Estimates, from a fitted model

For each compound: ML-estimated band gap [electron volts]; ML-estimated shear modulus μ [gigapascals]
Ga2MoGeO8: 4.06 36
Rb3Sb1.36Bi0.64Cl9: 2.69 7.9
OsS0.03Se1.97: 1.22 100
PbBi0.34Sb1.66Te4: 0.22 20
Pb0.96Ag0.04Se: 0.27 25
Ga1.95Fe0.05Se3: 2.07 22
AlInSb2: 1.09 26
MgCu2SnSe3.97S0.03: 1.18 21